# ML estimates for materials that may not exist (not simulated directly)

amorphous Si74Sn26 oxide | ML-r2SCAN+rVV10 (remark: a learned potential made the glass) | formation energy: -2.59 eV/atom